Learned estimates of DFT results for known or invented materials.

formula & space group & functional & estimated electronic band gap [eV] \\
\hline
potassium tantalum selenide K3Ta5Se14 & P-62m & ML-hybrid DFT (HSE06) & 0.7 \\
F3O4RuTe2 & C2/c & ML-HSE06+D3 & 2.5 \\
HgS3Te & P2_1 & ML-HSE06 with spin-orbit coupling & 2.2 \\
NaHg2GaS4 & I-4 & ML-DD-r2SCANH with spin-orbit coupling & 2.1 \\
NaMg3SbO6 & C2 & ML-hybrid DFT (HSE06) & 5.0 \\
Cr2In3Si3 & R-3 & ML-hybrid DFT (HSE06) & 0.0 \\
BaY2Te4 & I-42d & ML-GW (G0W0@r2SCAN) & 2.2 \\
B7F2N7NaO2P & P-1 & ML-hybrid DFT (HSE06) & 5.8 \\
palladium platinum telluride PdPt2Te6 & P-31m & ML-hybrid DFT (HSE06) & 0.0 \\
V5B2P2 & Cmce & ML-hybrid DFT (HSE06) & 0.0 \\
La3PoO6 & P21/c & ML-hybrid DFT (HSE06) & 1.2 \\
CsMgSbTe3 & Cmce & ML-hybrid DFT (HSE06) & 1.2 \\